README: all listed values are machine-learned estimates of what the stated method would give and should not be cited as calculations or measurements. Some random noise has been added.

Method: ML-estimated r2SCAN+rVV10; property: separation energy per unit area (after relaxation, impurity kept on the side that minimizes the energy); structure: a layer of Pd(111) on a substrate of ZnWO4(010) (wolframite structure) with Si impurities at 5.8e14 cm⁻² sandwiched between them (remark: this method failed a lab check: a work of adhesion's change between two substrates); value: 0.9 J m⁻².
The ML-estimated r2SCAN data give the interface segregation energy (referenced to the dopant inside the semiconductor, negative if the best interface site attracts it) for a single Ti interstitial at the interface between TaPd3 (relaxed from COD 1523443) and Ge(001) (remark: an idealized interface) as about -2.2 eV.
Next is an interface holding an amount of H equivalent to 0.42 ML between Cd(0001) and LaOBr(001) (matlockite structure) (remark: not checked against measurements), where ML-estimated r2SCAN puts the work of separation after relaxation at 0.18 J m⁻².
According to ML-estimated HSE06, the association energy for neutral pair from neutral constituents (positive means attraction) for a Pt substitutional adjacent to a Ba substitutional in diamond cubic silicon (Fd-3m) equals about 1.70 eV.
If you need the relaxed separation energy per unit area for Cu(001) on SiC(11-20) (4H structure) with S at an areal density of 6.5 nm^-2 where the two meet (remark: this method failed its lab check), ML-estimated r2SCAN+rVV10 gives 1.2 J m⁻².
Next is interstitial nickel paired with interstitial molybdenum in monoclinic HfO2 (P21/c), where ML-estimated HSE06 puts the pairing energy for neutral pair from neutral constituents (> 0 is attractive) at 0.1 eV.
